Values estimated by a neural network for known or invented materials (not calculations)

SnCl2 (Pnma) by ML-r2SCAN+rVV10 shifted to the HSE06 gap -> 589 nm refractive index 2.30